Y4PbSr2 (Cmcm), (130) facet
functional: ML-r2SCAN
workfunction: 2.9 eV

Gd16O23 (P1), neutral gadolinium monovacancy (VGd), Gd-rich limit
functional: ML-r2SCAN
formation energy: 3.9 eV